crystal	symmetry	system	functional	remark	charge-state transition level (0/−) referenced to the VBM [eV]
BaLa2Sc2O7	P42/mnm	K on Ba's site	ML-HSE06	further charges may be stable	0.45
Sr7Zr(BO3)6	R-3	Nb on Zr's site	ML-r2SCAN with HSE06 band edges	further charges may be stable	4.26